crystal  method  remark  result
Ge/Si0.40625Ge0.59375 on GaAs(110)  ML-HSE06 + spin-orbit coupling  this method failed a lab check  valence band offset ΔE$_v$ (positive if lower in Si$_{0.40625}$Ge$_{0.59375}$) 0.3 eV
interface of Ge$_{0.0625}$Si$_{0.9375}$ with Ge$_{0.96875}$Si$_{0.03125}$ (substrate: Si$_{0.375}$Ge$_{0.625}$(001))  ML-HSE06 + spin-orbit coupling  this method failed a lab check  valence band offset ΔE$_v$ (positive if lower in Si$_{0.03125}$Ge$_{0.96875}$) -0.7 eV